Machine-learning estimates, not calculations

- Nb₄N₅(100) grown on Os(10-10): estimated r2SCAN+rVV10 work of separation (WoS) 3.43 J m⁻²